Machine-learning estimates (not simulated directly):

Al3Sc(111) on BaF2(110) was studied in ML-r2SCAN+rVV10 (remark: this method failed a lab check), where its interface separation energy equals 0.51 J/m². A (10-11)-oriented surface of CaTe5 in #164 was studied in ML-r²SCAN, where its r²SCAN adsorption energy of CO equals -0.32 eV. the Nb0.9Sn0.1O2.45/GaSb heterojunction was studied in ML-r2SCAN with hybrid band edges (remark: a learned potential made the glass; this method failed a lab check), where its conduction band offset ΔEc (positive if lower in the semiconductor) equals 0.72 eV. Within ML-r²SCAN, La3YOs4 in P-1 is found to have an E_f of -0.12 eV/atom. Within ML-r²SCAN, Ca3Mg6CoPtAu3 in I-4m2 (remark: without LO-TO splitting) is found to have a maximum zone-center phonon frequency (no LO-TO splitting) of 282 cm^-1. Within ML-r2SCAN+rVV10 with HSE06 band edges, a film of Fm-3m PbTe(100) on Fm-3m BaF2(111) is found to have a valence band offset ΔEv (positive if lower in the substrate) of 4.80 eV. non-crystalline Si0.76Ti0.24O2 was studied in ML-r²SCAN (remark: a learned potential made the glass), where its static relative permittivity equals 5.43. Amm2 BaTiO3(100) on Cmcm La3TaO7(100), fit 3 was studied in ML-r2SCAN+rVV10 (remark: this method failed a lab check), where its work of separation per unit area equals 2.06 J/m². Nb on V's site in AgVO3 in Cm was studied in an ML model of the study of a defect (r2SCAN, against HSE06's band edges) (remark: further charges may be stable), where its formation energy of the defect with the Fermi level at mid-gap, under growth conditions that favour it equals 1.10 eV. Within ML-r²SCAN, Pd6Ag5Zn in Immm is found to have a bare plasma frequency ωpl of 5.86 eV. Within ML-r²SCAN, KNaMo2O6 in #123 is found to have an estimated energy band gap of 0.00 eV. non-crystalline S42Te37P16In5 was studied in ML-r2SCAN+rVV10 (remark: a learned potential made the glass), where its E_form equals -0.08 eV/atom.